{"formula": "La0.5Y0.5ScO3/K0.5Ag0.5TaO3 on SrTiO3(001)", "xc": "an ML model of a dielectric-dependent hybrid with spin–orbit coupling", "remark": "this method failed a lab check", "conduction band offset of K₀.₅Ag₀.₅TaO₃ with respect to La₀.₅Y₀.₅ScO₃ [eV]": -2.6}
{"formula": "Fe₅Pt₃", "sg": "#166", "case": "(0001) facet", "xc": "ML-r2SCAN meta-GGA", "work function φ [eV]": 4.6}
{"formula": "HfAl₂TaC₄", "sg": "#10", "xc": "ML-r2SCAN meta-GGA", "Drude plasma frequency [eV]": 4.2}
{"formula": "YIr on β-Ga2O3(100)", "xc": "ML-r2SCAN with HSE06 band edges", "remark": "this method failed a lab check", "Ec − EF at the interface [eV]": 0.1}
{"formula": "Sr3Fe2PdO9", "sg": "P-3m1", "xc": "ML-r2SCAN+U", "remark": "without LO-TO splitting", "maximum zone-center phonon frequency (no LO-TO splitting) [cm-1]": 643}
{"formula": "Ca2MgRhO5", "sg": "Cmc21", "xc": "ML-r2SCAN meta-GGA", "average electron effective mass [mₑ]": 4}
{"formula": "Pt₂AgIn₂", "sg": "#127", "xc": "ML-r2SCAN meta-GGA", "G [GPa]": 36}
{"formula": "ZnSe0.5Te0.5/In0.0625Al0.4375Ga0.5As on GaAs(001)", "xc": "ML-HSE06 with spin–orbit coupling", "remark": "this method failed a lab check", "conduction band offset of In₀.₀₆₂₅Al₀.₄₃₇₅Ga₀.₅As with respect to ZnSe₀.₅Te₀.₅ [eV]": -0.1}
{"formula": "amorphous Ga₂₃Sn₁₄.₁O₆₂.₈", "xc": "ML-r2SCAN+rVV10", "remark": "a learned potential made the glass", "dens. [g/cc]": 5.9}
{"formula": "Ca₂Lu₂O₅", "sg": "#64", "case": "(110) facet", "xc": "ML-r2SCAN meta-GGA", "ionisation energy [eV]": 4.8}
{"formula": "BaHf₃O₄", "sg": "#221", "xc": "ML-r2SCAN meta-GGA", "G [GPa]": 89}
{"formula": "cubic VN (100) on top of monoclinic Y₂GeO₅ (20-1)", "xc": "ML-r2SCAN+rVV10 with HSE06 band edges", "remark": "this method failed a lab check", "Ec − EF at the interface [eV]": 1.7}
{"formula": "KInS₂", "sg": "#140", "xc": "ML-HSE06 hybrid DFT", "ε_inf": 4.4}
{"formula": "hexagonal Ta₂GaC (0001)/tetragonal InBi (001) stack", "xc": "ML-r2SCAN+rVV10", "remark": "this method failed a lab check", "work of separation [J/m^2]": 2.3}
{"formula": "Ba₂Sr₆La", "sg": "#12", "xc": "ML-r2SCAN meta-GGA", "predicted energy gap [eV]": 0.0}
{"formula": "Ba2Ag5Ga4Ge", "sg": "Amm2", "xc": "ML-r2SCAN meta-GGA", "formation energy per atom [eV per atom]": -0.3}
{"formula": "Ca₄Ni₅Pt₂Se₈", "sg": "#156", "xc": "ML-r2SCAN meta-GGA", "Drude plasma frequency [eV]": 2.1}
{"formula": "Zn₃O(SO₄)₂", "sg": "#11", "case": "substitutional C impurity at the O site", "xc": "ML-r2SCAN with HSE06 band edges", "remark": "further charges may be stable", "(-1/0) defect level above the top of the valence band [eV]": 3.8}
{"formula": "CdSe/Cd₀.₁₂₅Mg₀.₈₇₅Te heterostructure on CdTe(001)", "xc": "ML-HSE06 with spin–orbit coupling", "remark": "this method failed a lab check", "conduction band offset of Cd₀.₁₂₅Mg₀.₈₇₅Te with respect to CdSe [eV]": 1.5}
{"formula": "LuSc₂VP₂O₁₂", "sg": "#2", "xc": "ML-r2SCAN meta-GGA", "average electron effective mass [mₑ]": 13}
{"formula": "Zn₀.₀₆₂₅Cd₀.₇₅Mg₀.₁₈₇₅S/Cd₀.₁₂₅Mg₀.₈₇₅S heterostructure on GaAs(110)", "xc": "ML-HSE06 with spin–orbit coupling", "remark": "this method failed a lab check", "valence band offset of Zn₀.₀₆₂₅Cd₀.₇₅Mg₀.₁₈₇₅S with respect to Cd₀.₁₂₅Mg₀.₈₇₅S [eV]": 0.7}
{"formula": "Ti₂Ga/AlGaN₂ (0001) interface", "xc": "ML-r2SCAN with HSE06 band edges", "remark": "this method failed a lab check", "Ec − EF at the interface [eV]": 0.8}
{"formula": "MgZnIn₃Pt₄", "sg": "#12", "case": "neutral Mg vacancy defect, at the Mg-rich extreme", "xc": "ML-r2SCAN meta-GGA", "E_f [eV]": 2.3}
{"formula": "hexagonal Mo₂GaC (0001) on top of trigonal GeO₂ (10-10)", "xc": "ML-r2SCAN+rVV10 with HSE06 band edges", "remark": "this method failed a lab check", "Ec − EF at the interface [eV]": 1.0}